A fitted model's guesses

Within ML-r2SCAN+rVV10, amorphous Cu41La39Al11Ti9 oxide (remark: a learned potential made the glass) is found to have a mass density of 5.66 g/cm^3.

Within ML-HSE06 + SOC, In0.5Al0.5As0.9375P0.0625/In0.8125Ga0.1875P on InP(001) (remark: this method failed a lab check) is found to have an Ec(second layer) - Ec(first layer) of -0.21 eV.

Within ML-optB88-vdW, Ti2YCoAg2 (P2_1/m) is found to have a formation energy from the elements of -0.17 eV per atom.

Sr2IrGe (11-20) (R3m) was studied in ML-DFT (r2SCAN), where its electron work function equals 2.84 eV.

ZrSc4B4C2 (I4mm) was studied in ML-DFT-PBEsol, where its resistivity ρ at 300 K equals 24.1 uOhm cm.

the LuPd(110)/Pa(110) interface, fit 2 was studied in ML-r2SCAN+rVV10 (remark: this method failed a lab check), where its work of separation (WoS) equals 2.59 J m-2.

the WSe2(0001)/IrP3(100) interface was studied in ML-r2SCAN+rVV10 (remark: this method failed a lab check), where its work of separation (WoS) equals 0.32 J m-2.

a Ba2HfS4(101)/Ca2ZnN2(001) stack, fit 2 was studied in ML-r2SCAN+rVV10 with HSE06 band edges, where its Ev(film) - Ev(substrate) equals -1.26 eV.

Within ML-r2SCAN with HSE06 band edges, Va(C) in B22P22C7N7 (C2/c) (remark: further charges may be stable) is found to have a transition level ε(1+/0) measured from the VBM of 0.25 eV.

amorphous Ge51Al38P11 was studied in ML-r2SCAN with HSE06's shift (remark: a learned potential made the glass; this method failed a lab check), where its estimated optical gap E_opt from Tauc extrapolation equals 1.34 eV.

Within ML-r2SCAN+rVV10, the SrSe(100)/InAs(110) interface (remark: this method failed a lab check) is found to have a work of separation (WoS) of 0.38 J m-2.

Within ML-DFT (r2SCAN), Sc3Cu2SnP2O14 (I4) is found to have a high-frequency dielectric constant of 5.27.